Machine-learning estimates, not calculations

With surrogate r2SCAN+rVV10, we obtain for Ge2ON2(110) (Cmc21) on a CuBSe2(101) (I-42d) substrate a work of separation of 1.09 J/m².
Calculations on I-42d CdSnAs2(100) on I4/mcm TlInTe2(211) with surrogate r2SCAN+rVV10 yield a work of separation of 0.5 J/m².
With surrogate r2SCAN+rVV10, we obtain for NbSi2(0001) (P6222) on an InSe(0001) (R3m) substrate (remark: this method failed a lab check: work of separation) a work of separation of 0.74 J/m².
Calculations on ZrN(100) (Fm-3m) on a Na2PtO2(010) (Immm) substrate with surrogate r2SCAN+rVV10 (remark: this method failed a lab check: work of separation) yield a work of separation of 1.73 J/m².
Calculations on RbLaS2(10-14) (R-3m) on a Mg2Si(110) (Fm-3m) substrate with surrogate r2SCAN+rVV10 yield a work of separation of 0.83 J/m².
Calculations on Pd3S(001) (Cmcm) on a BaAl2Te4(100) (P4/nbm) substrate with surrogate r2SCAN+rVV10 (remark: this method failed a lab check: work of separation) yield a work of separation of 1.16 J/m².
Calculations on Fm-3m SrSe(100) on Fm-3m RbCl(110) with surrogate r2SCAN+rVV10 yield a work of separation of 0.34 J/m².
Calculations on Pnma TiB(101) on Im-3m Na(100) with surrogate r2SCAN+rVV10 yield a work of separation of 1.47 J/m².
Calculations on ScAl3(110) (Pm-3m) on a NbP(101) (I41md) substrate with surrogate r2SCAN+rVV10 yield a work of separation of 2.63 J/m².
With surrogate r2SCAN+rVV10, we obtain for As2Te3(001) (C2/m) on a LaSeF(0001) (P63/mmc) substrate a work of separation of 0.52 J/m².
With surrogate r2SCAN+rVV10, we obtain for HfMo2(111) (Fd-3m) on a RbTbS2(10-14) (R-3m) substrate (remark: this method failed a lab check: work of separation) a work of separation of 1.79 J/m².
With surrogate r2SCAN+rVV10, we obtain for Li(110) deposited on Ta2O5(100) (B-type pentoxide type) (remark: this method failed a lab check: a work of adhesion's change between two substrates) a work of separation of 1.57 J/m².